Approximate values from a learned model for known or invented materials

At the ML-HSE06+SOC level, the Al0.875Ga0.125P0.8125Sb0.1875/Hg0.1875Mg0.8125S0.75Se0.25 heterojunction, pseudomorphic on GaAs(001) (remark: this method failed a lab check) shows a conduction band step from Al0.875Ga0.125P0.8125Sb0.1875 to Hg0.1875Mg0.8125S0.75Se0.25 of -0.20 eV. At the ML-HSE06+SOC level, the HgZnS (Hg content 37.5%)/GaPSb (Sb content 50%) heterojunction, pseudomorphic on GaAs(001) (remark: this method failed a lab check) shows a conduction band step from Hg0.375Zn0.625S to GaP0.5Sb0.5 of 0.80 eV.